Estimated by a model fitted to DFT

{"formula": "BeO", "case": "Ge interstitial with charge +4, wurtzite", "xc": "ML-estimated r2SCAN", "migration barrier [eV]": 2.76}
{"formula": "ZnS", "case": "diffusing As interstitials in the -1 charge state, zinc-blende", "xc": "estimated r2SCAN", "kinetic barrier to long-range diffusion [eV]": 0.84}
{"formula": "ZnTe", "sg": "F-43m", "case": "interstitial Si atom in the 0 charge state, zinc-blende", "xc": "ML-estimated HSE06", "activation energy for migration [eV]": 0.55}
{"formula": "4H-SiC", "case": "interstitially diffusing Mn [+2]", "xc": "estimated r2SCAN", "rate-limiting migration barrier [eV]": 2.78}
{"formula": "AlAs", "case": "interstitial Se, q = +2, zinc-blende", "xc": "ML-predicted r2SCAN", "migration barrier [eV]": 1.35}
{"formula": "MoS2", "sg": "P63/mmc", "case": "Ta in interstitial configuration, q = +1, bulk 2H", "xc": "ML-HSE06", "rate-limiting migration barrier [eV]": 1.57}
{"formula": "β-Ga2O3", "case": "Ni interstitial carrying total charge 0", "xc": "ML-r2SCAN", "migration barrier [eV]": 0.27}
{"formula": "CdTe", "sg": "F-43m", "case": "C migration by the interstitial mechanism, zinc-blende, charge 0", "xc": "estimated r2SCAN", "migration energy [eV]": 0.67}